Learned estimates of DFT results (not calculations).

Task: estimate the ML-HSE06 result for AlBe₃Cr (Cmcm, No. 63).
Answer: estimated electronic band gap 0.00 eV

Q: What does ML-HSE06 give for K3Bi2InS6 (R-3m)?
A: The estimated electronic band gap is 2.28 eV.

Task: estimate the ML-HSE06 result for La2Mo2O9 (P1).
Answer: estimated electronic band gap 4.13 eV

Task: estimate the ML-HSE06 result for C11H14N4 (P-1).
Answer: estimated electronic band gap 4.03 eV